Estimated by a model fitted to DFT

- hafnon (HfSiO4), B_Si-Re_Si pair: ML-estimated HSE06 (remark: shallow levels aren't counted) -3/-4 thermodynamic level (from VBM) 6.93 eV
- cubic BN, Re on B's site next to S on N's site: estimated HSE06 stabilization energy of the pair in Re_B(+2) + S_N(+1) → Re_B–S_N(+3) -1.94 eV
- CuAu-I ordered InGaAs2 (P-4m2), first-neighbour pair formed by the As vacancy and one Mn atom in place of a host In atom, an ordered alloy: ML-HSE06 binding energy at E_F = mid-gap 0.6 eV
- rutile SnO2 (P42/mnm), Ca_Sn substitution next to Ta on the Sn site: ML-predicted HSE06 (remark: shallow levels aren't counted) ε(+1/0) above the valence band maximum 0.46 eV
- beta-Si3N4 (P63/m), O in place of one N atom beside Br at a N site: ML-estimated HSE06 binding energy (positive if they attract) (Br_N(0) + O_N(+1) → Br_N–O_N(+1)) 0.73 eV
- BeO, Ta on interstitial sites in charge state +2, wurtzite: ML-HSE06 energy barrier for diffusion (excluding formation) 2.06 eV
- wurtzite GaN, In_Ga-W_Ga pair: surrogate HSE06 binding energy of the neutral pair 0.05 eV
- zincite (ZnO), complex of interstitial Li and a Zn interstitial: ML-HSE06 binding energy in the neutral charge state -0.32 eV
- diamond cubic Si (Fd-3m), complex of a bismuth atom occupying a silicon site and a Li_i interstitial: ML-HSE06 (remark: shallow levels aren't counted) position of the +2/+1 level above the VBM 0.78 eV
- zinc-blende CdTe, P on Cd's site next to interstitial Co: ML-estimated HSE06 (remark: shallow levels aren't counted) location of ε(+1/0) above the valence band edge 0.87 eV
- polar orthorhombic HfO2, 1NN complex of the O_Hf substitutional defect with a single Li interstitial: estimated HSE06 (remark: shallow levels aren't counted) -4/-5 level, VBM-referenced 5.64 eV
- α-Al2O3, Ge_Al-K_i pair: ML-HSE06 binding energy, neutral complex from neutral partners 3.67 eV
- 4H-SiC (P63mc), O_C-Be_i pair: ML-HSE06 binding energy of the +1 complex 1.21 eV
- AlN (P63mc), Sb hopping via vacancies, wurtzite, on Al's site, paired with a vacancy of Al, charge -1: ML-estimated r2SCAN energy barrier for diffusion (excluding formation) 2.94 eV
- alpha-quartz GeO2 (P3121), single C interstitial adjacent to the Li_Ge substitutional defect: ML-HSE06 (remark: shallow levels aren't counted) transition level above valence band (+2/+1) 0.67 eV
- zinc-blende ZnS, nearest-neighbour configuration of Si at a site normally held by Zn and a single Na atom replacing Zn: ML-HSE06 (remark: shallow levels aren't counted) location of ε(+1/-1) above the valence band edge 2.83 eV
- zinc-blende SiGe (F-43m), Be_i defect in the first coordination shell of substitutional Ga on the Si site, an ordered alloy: ML-predicted HSE06 energy lowering upon pairing, Ga_Si(-1) + Be_i(0) → Ga_Si–Be_i(-1) 0.09 eV
- baddeleyite (ZrO2), Cl on the O site paired with a Li_i interstitial: surrogate HSE06 neutral complex dissociation energy 0.43 eV
- MgO, Cu_i(+2), rock-salt: estimated HSE06 activation energy for migration 0.52 eV
- diamond-cubic Ge (Fd-3m), C interstitial paired with an extra H atom between lattice sites at nearest-neighbour distance: ML-predicted HSE06 (remark: shallow levels aren't counted) transition level above valence band (0/-1) 0.53 eV
- anatase TiO2, Cu on Ti's site next to a vacancy of Ti: estimated HSE06 binding energy associated with Cu_Ti(-2) + v_Ti(-4) → Cu_Ti–v_Ti(-6) -0.24 eV
- bixbyite In2O3, Ag_In-Mo_In pair: ML-estimated HSE06 (remark: shallow levels aren't counted) ε(+2/+1) above the valence band maximum 0.46 eV
- zinc-blende ZnTe, 1NN complex of K occupying one Zn site with one Al atom in place of a host Zn atom: estimated HSE06 neutral complex dissociation energy 2.65 eV
- hexagonal La2O3 (P-3m1), Ge substituting for La next to Ta substituting for La: ML-estimated HSE06 fixed-charge binding energy for Ge_La(-3) + Ta_La(0) → Ge_La–Ta_La(-3) 0.8 eV
- Y3Al5O12 (Ia-3d), diffusing Ge interstitials in charge state +2, garnet: ML-predicted r2SCAN migration barrier 0.96 eV
- crystalline InGaZnO4, with Ga and Zn ordered in rows, N_O substitutional defect in the first coordination shell of B at a site normally held by In: estimated HSE06 (remark: shallow levels aren't counted) transition level above valence band (+4/+3) 1.22 eV
- alpha-quartz SiO2, O at an interstitial site in the first coordination shell of interstitial K: ML-HSE06 (remark: shallow levels aren't counted) location of ε(+1/0) above the valence band edge 2.78 eV
- bulk 2H-WSe2, nearest-neighbour configuration of substitutional I on the Se site and the Cu interstitial: surrogate HSE06 (remark: shallow levels aren't counted) transition level above valence band (+1/0) 1.32 eV
- cubic diamond (C), single Mg atom replacing C paired with In on the C sublattice at nearest-neighbour distance: ML-predicted HSE06 binding energy (attraction positive) for In_C(0) + Mg_C(+1) → In_C–Mg_C(+1) 6.07 eV
- zinc-blende GaAs, Na on Ga's site next to Sc on Ga's site: ML-predicted HSE06 (remark: shallow levels aren't counted) thermodynamic charge transition level (-1/-2) from the valence band 0.34 eV
- zircon, ZrSiO4, 1NN complex of Nb on the Zr sublattice with the Ag-on-Zr substitution: ML-HSE06 E_B (neutral) 3.55 eV
- zinc-blende ZnSe, tin substituting for zinc beside phosphorus substituting for zinc: estimated HSE06 energy released by the reaction P_Zn(+1) + Sn_Zn(+2) → P_Zn–Sn_Zn(+3) -0.42 eV